compound & functional & remark & unrelaxed work of separation [J/m²] \\
\hline
MoCr on silica & ML-r²SCAN & a learned potential made the glass & 1.80 \\